Estimates, from a fitted model

# ML-estimated Debye temperature [K]; ML-estimated shear modulus [GPa]; ML-estimated total thermal conductivity [W/mK]
PrZrAs = 270, 43.2, 8.4
orthorhombic Au₁.₁₅₉Ag₀.₀₆₁Tl₀.₇₅S₃.₀₄ (Pnma, orthorhombic) = 150, 12.5, 0.92
Nb0.16Mo0.84 = 430, 116, 115
La₆ZnTe₁₅ = 200, 25.3, 9.1
InOs = 260, 75, 21.1
LiNi₂As = 310, 41.9, 22.0
cubic Hf₃Ni₃S₄ (I4̄3d, cubic) = 340, 66, 7.5
cubic Li₀.₆S₀.₄Au₂Ge (Fm3̄m, cubic) = 150, 17.1, 15.0
Cr₃PdSi = 420, 77, 6.4
CeP₂Rh₂ = 360, 76, 5.1
FeSbSe = 410, 86, 5.9
Be₂CdSb₂ = 260, 27.4, 4.34
Sc0.348Mn0.232Fe0.3867Ga0.3333 = 380, 56, 7.7
Ba2Sn = 140, 10.8, 0.70
CuF = 230, 14.3, 2.26
Hf4Ni2O = 240, 68, 2.89